According to ML-r2SCAN with hybrid band edges, amorphous Y0.6Si0.4O1.24N0.31 on GaN (remark: a learned potential made the glass; this method failed a lab check) has a CBO (Y0.6Si0.4O1.24N0.31 relative to GaN) of 2.1 eV.
At the ML-r2SCAN+rVV10 level, strontium bismuth iodide (Sr2BiI) [R-3m] shows a me* of 0.4 m_e.
At the ML-r2SCAN level, the (103) surface of ZnGeAs2 [I-42d] shows a surface energy per unit area of 0.8 J m⁻².
According to ML-r2SCAN+rVV10 with HSE06 band edges, the ScSe (100)/CaMgC2O6 (10-14) contact (remark: this method failed a lab check) has an n-SBH of 1.7 eV.
At the ML-RPBE level, the (10-12) face of hafnium titanium carbide (Hf2TiC3) [P-3m1] shows a RPBE adsorption energy of S of -1.2 eV.
According to ML-r2SCAN, a neutral copper vacancy defect in Cu-Co compound Cu5Co3 [I4/mcm] (Cu-rich limit) has a formation energy of 1.0 eV.
At the ML-HSE06 + spin-orbit coupling level, the In0.1875Al0.6875Ga0.125As0.3125P0.6875/ZnMgSe (Zn fraction 0.8125) heterojunction, (110) orientation, at the in-plane lattice constant of In0.962Ga0.038P (remark: this method failed a lab check) shows a ΔEc (Zn0.8125Mg0.1875Se relative to In0.1875Al0.6875Ga0.125As0.3125P0.6875) of -0.2 eV.
At the ML-r2SCAN level, manganese in gold at 700 K shows a free energy of solute segregation to grain boundaries of 0.0 eV.
According to ML-HSE06, CdAl2SnAs4 [Pmn21] has an estimated Eg of 1.4 eV.
At the ML-r2SCAN level, a-Hf0.62Al0.38O1.21N0.4 (remark: a learned potential made the glass) shows a DC dielectric constant of 17.
According to ML-r2SCAN, amorphous In76Al10Si8Ga6 oxide (remark: a learned potential made the glass) has a DC dielectric constant of 14.
According to ML-HSE06, the Mg-Nb-Fe-Bi compound MgNb2Fe3Bi3 [Cc] has an estimated Eg of 0.9 eV.
At the ML-HSE06 level, Sr8GaAl11O24Se2 [P-4] shows an estimated Eg of 3.9 eV.
According to ML-HSE06, ordered Na1.5Li0.5HfO3 [C2/m] has a static k value of 16.
According to ML-r2SCAN+rVV10, TaC (100) with a HgI2 (001) overlayer (remark: this method failed a lab check) has a work of separation of 0.5 J m⁻².
According to ML-r2SCAN+rVV10, the ZrNbS4 bilayer (remark: this method failed a lab check) has a work of separation of 0.33 J m⁻².
According to ML-DD-RSH-CAM, a tungsten atom occupying a niobium lattice site in Cu3NbSe2S2 [Cmm2] (remark: further charges may be stable) has an ε(0/+) − Ev of 1.7 eV.
According to ML-r2SCAN+rVV10 with HSE06 band edges, Li2O (111) on PbTe (100) has a ΔEv (Li2O relative to PbTe) of -1.0 eV.
At the ML model of a learned potential level, amorphous S51Mg49 oxide shows a volumetric mass density of 3.0 g/cc.
At the ML-HSE06 level, Co on Y's site in Y2Si2O7 [P21/c] (remark: further charges may be stable) shows an ε(0/+) − Ev of 0.2 eV.
According to ML-r2SCAN+D3, a-Se47S31Sb22 (remark: a learned potential made the glass) has a per-atom formation energy of 0.0 eV atom⁻¹.
At the ML-r2SCAN+rVV10 level, the POF(001) surface [Pnma] (from the bulk band edges) shows a VBM depth below vacuum of 6.6 eV.
At the ML-LDA level, the (10-10) face of indium gallium phosphide (In9Ga4P13) [P63mc] shows a surface energy per unit area of 0.8 J m⁻².
According to ML-HSE06, a lithium atom occupying a cadmium lattice site in chalcopyrite CdSiSb2 (remark: further charges may be stable) has an ε(-/0) − Ev of 0.0 eV.
According to ML-r2SCAN, sodium indium telluride (NaInTe2) [R-3m] has a static k value of 20.
At the ML-r2SCAN+rVV10 level, indium calcium sulfide (InCa4S5) [Immm] shows a formation energy from the elements of -2.1 eV atom⁻¹.
At the ML-r2SCAN level, the Li2Ca2Mn4SO12(103) surface [P-1] shows a VBM depth below vacuum of 4.7 eV.
According to an ML model of a dielectric-dependent hybrid + spin-orbit coupling, the La0.5Y0.5Al0.75In0.25O3/SrSnO3 heterojunction, (001) orientation, at the in-plane lattice constant of PrScO3 (remark: this method failed a lab check) has a ΔEv (La0.5Y0.5Al0.75In0.25O3 relative to SrSnO3) of 0.5 eV.
At the ML-r2SCAN+rVV10 level, the (011) surface of DyGaS3 [Pnma] (from the bulk band edges) (remark: 4f levels left out) shows a VBM depth below vacuum of 6.3 eV.
According to ML-r2SCAN, the Sc-Y compound ScY3 [Fm-3m] has a ρ(300 K) of 76 μΩ·cm.
At the ML-HSE06 level, Ba6GdCd3BiO12 [C2/c] shows an optical dielectric constant of 4.3.
According to ML-r2SCAN+rVV10, AcSi3BiSe9 [P21/c] has a hole effective mass of 2.2 m_e.